Surrogate-model predictions

film of cubic Mo3Ga (110) on tetragonal V8N (100)
functional: ML-predicted r²SCAN+rVV10
work of separation: 5.72 J/m2

Zn (0001)/Ti-terminated Ti2SC (0001) interface
functional: ML-predicted r²SCAN+rVV10
remark: this method has passed no lab check, and failed one on pairs that react
work of separation: 3.33 J/m2

film of tetragonal SrGa4 (103) on orthorhombic Ba2ZnBi2 (110)
functional: ML-predicted r²SCAN+rVV10
remark: this method failed a lab check: work of separation
work of separation: 0.87 J/m2

I-42m Ag2BaGeS4(001) on Fm-3m MgO(100)
functional: ML-predicted r²SCAN+rVV10
work of separation: 0.44 J/m2

film of rock-salt NbN (100) on cubic FeCo (110)
functional: ML-predicted r²SCAN+rVV10
work of separation: 2.83 J/m2

film of tetragonal VNi3 (112) on face-centered cubic Pd (100)
functional: ML-predicted r²SCAN+rVV10
work of separation: 4.44 J/m2

film of α-Ti3AlC2 (0001) on cubic AuZn (100)
functional: ML-predicted r²SCAN+rVV10
work of separation: 3.72 J/m2

Im-3m V(100) on C2/m Hf2Te(001)
functional: ML-predicted r²SCAN+rVV10
work of separation: 2.29 J/m2